AlCu on amorphous HfO2 / ML-r2SCAN (remark: a learned potential made the glass) / unrelaxed work of separation 1.90 J/m²
melt-quenched amorphous Si44C31H17O8 (ρ = 2.474 g/cm³) / ML-r2SCAN (remark: a learned potential made the glass) / static dielectric constant 9.3
F-43m ScNiBi(110) on Pnma GeS(100) / ML-r2SCAN+rVV10 (remark: this method failed a lab check) / work of separation 0.96 J/m²
Ge2Sb2Se5(0001) [P-3m1, no. 164], from the bulk band edges / ML-HSE06 / ionization potential 5.03 eV